Output of a DFT surrogate (not first-principles results).

compound  symmetry  functional  magnetic moment [μ_B/atom]
Ac$_3$S$_{10}$Sc$_3$Te$_2$  P3m1  ML-r²SCAN+rVV10  0.00
Cr$_7$N  C2/m  ML-r²SCAN  0.00